Estimates for ideal, clean interfaces

When P-6m2 NbN(10-12) grown on P4/mbm V3B2(100) is calculated with ML-predicted r2SCAN+rVV10, the W_sep is 7.7 J/m^2.

When F-43m InAs(110) on I-4 ZnIn2Te4(100) is calculated with ML-predicted r2SCAN+rVV10, the W_sep is 0.5 J/m^2.

We ran ML-predicted r2SCAN+rVV10 on P21/c LaVO4(011) on I-42m Cu2ZnGeSe4(101) and found that its W_sep is 0.6 J/m^2.

We ran ML-predicted r2SCAN+rVV10 on P63/mmc InGaO3(11-20) on C2/m Ga2O3(100) and found that its W_sep is 1.1 J/m^2.

We ran ML-predicted r2SCAN+rVV10 on I4/mmm SrO2(001) grown on P6_3mc ZnO(10-10) and found that its W_sep is 0.7 J/m^2.

We ran ML-predicted r2SCAN+rVV10 on F-43m ScNiSb(110) grown on Pnma GeSe(001) and found that its W_sep is 1.4 J/m^2.

We ran ML-predicted r2SCAN+rVV10 on P4/mmm NbIr(110) on Fdd2 Ba3P4(010) (remark: this method failed a lab check: work of separation) and found that its W_sep is 2.3 J/m^2.

When Fd-3m MgCu2(100) grown on Pm-3m HfIr3(100) is calculated with ML-predicted r2SCAN+rVV10, the W_sep is 3.8 J/m^2.

We ran ML-predicted r2SCAN+rVV10 on P4_2/mnm GeO2(100) grown on P-3m1 CaMg2N2(0001) and found that its W_sep is 0.9 J/m^2.

We ran ML-predicted r2SCAN+rVV10 on La(111) on LiGaO2(100) (β-NaFeO2 structure) (remark: this method failed a lab check: a work of adhesion's change between two substrates) and found that its W_sep is 2.4 J/m^2.

When Pm-3m ZrRu(100) grown on P4/mmm FePt(101) is calculated with ML-predicted r2SCAN+rVV10, the W_sep is 4.4 J/m^2.

When P6_3/mmc Ti2AlC(0001) grown on I4/mcm Co2B(101) is calculated with ML-predicted r2SCAN+rVV10, the W_sep is 5.1 J/m^2.